Predictions of a model fitted to DFT for materials that may not exist (not simulated directly)

1. rhombohedral Sr$_{2}$MgRuO$_{6}$ (R$\bar{3}$): ML-DFT-r2SCAN heat of formation -2.39 eV/atom
2. monoclinic Mn$_{2}$Pd$_{9}$Sn (C2/m): ML-DFT-r2SCAN heat of formation -0.40 eV/atom
3. monoclinic CaSn$_{3}$(P$_{2}$O$_{7}$)$_{2}$ (P2$_{1}$/c): ML-DFT-r2SCAN heat of formation -2.24 eV/atom
4. Y8Ge5Te (I-4): ML-DFT-r2SCAN heat of formation -1.05 eV/atom
5. tetragonal Pb$_{4}$LaS$_{5}$ (I4/mmm): ML-DFT-r2SCAN heat of formation -1.05 eV/atom
6. orthorhombic Mg$_{3}$BeB$_{5}$ (Cmcm): ML-DFT-r2SCAN heat of formation -0.06 eV/atom
7. triclinic Li$_{6}$V$_{2}$O$_{7}$ (P$\bar{1}$): ML-r²SCAN+U heat of formation -2.37 eV/atom
8. monoclinic PbBi$_{4}$Ge$_{5}$O$_{18}$ (Pm): ML-DFT-r2SCAN heat of formation -1.53 eV/atom
9. MgHfRh6 (P-6m2, #187): ML-DFT-r2SCAN heat of formation -0.48 eV/atom
10. rhombohedral KTlPb$_{2}$I$_{6}$ (R3): ML-r²SCAN+rVV10 heat of formation -0.88 eV/atom
11. rhombohedral SrTi$_{2}$SnO$_{6}$ (R32): ML-DFT-r2SCAN heat of formation -2.91 eV/atom
12. orthorhombic GdEuFe$_{2}$O$_{6}$ (Pmc2$_{1}$): ML-DFT-HSE06 heat of formation -2.54 eV/atom
13. TiNiIrSn (F-43m): ML-DFT-r2SCAN heat of formation -0.49 eV/atom
14. cubic Th$_{2}$NTe (Fd$\bar{3}$m): ML-r²SCAN+rVV10 heat of formation -1.46 eV/atom
15. hexagonal Tl$_{2}$Mg$_{2}$O$_{5}$ (P6$_{3}$/mmc): ML-r²SCAN+rVV10 heat of formation -1.66 eV/atom
16. Be2(BO3)F (R-3c): ML-DFT-r2SCAN heat of formation -2.98 eV/atom